(001)-oriented orthorhombic ZnCaBaTe3 surface (Pnma); ML-r²SCAN+rVV10; surface formation energy: 0.53 J m-2